Rough figures, taken from calculations and perturbed at random

1. wurtzite AlN [P63mc], Y on Al's site next to interstitial N: approximate DFT-HSE06 binding energy (positive if they attract) (Y_Al(0) + N_i(-1) → Y_Al–N_i(-1)) 0.72 eV
2. wurtzite GaN [P6_3mc], gallium vacancy paired with interstitial fluorine: approximate DFT-HSE06 (remark: v_Ga–F_i(-4) may not be converged; v_Ga–F_i can rearrange into a lower defect; F_i can rearrange into a lower defect) binding energy (positive if they attract) (v_Ga(-3) + F_i(-1) → v_Ga–F_i(-4)) -0.26 eV
3. 4H-SiC [P6_3mc], silicon-site magnesium paired with silicon-site magnesium: approximate DFT-HSE06 (remark: Mg_Si–Mg_Si can rearrange into a lower defect) binding energy (positive if they attract) (Mg_Si(0) + Mg_Si(+1) → Mg_Si–Mg_Si(+1)) -0.02 eV
4. cubic diamond (C), phosphorus substitutional paired with a phosphorus substitutional: approximate DFT-HSE06 binding energy (positive if they attract) (P_C(+1) + P_C(+1) → P_C–P_C(+2)) -2.44 eV
5. zinc-blende GaAs [F-43m], arsenic-site selenium paired with a gallium vacancy: approximate DFT-HSE06 (remark: v_Ga can rearrange into a lower defect) binding energy (positive if they attract) (Fermi level at mid-gap) 1.6 eV
6. β-Ga2O3, gallium-site indium paired with gallium-site lithium: approximate DFT-HSE06 binding energy (positive if they attract) (between neutral defects) 0.4 eV
7. baddeleyite-type HfO2, hafnium-site indium paired with hafnium-site magnesium: approximate DFT-HSE06 binding energy (positive if they attract) (In_Hf(-1) + Mg_Hf(-2) → In_Hf–Mg_Hf(-3)) -0.36 eV
8. 2H-MoS2 [P6_3/mmc], sulfur-site chlorine paired with molybdenum-site niobium: approximate DFT-HSE06 binding energy (positive if they attract) (Cl_S(+1) + Nb_Mo(-1) → Cl_S–Nb_Mo(0)) 0.12 eV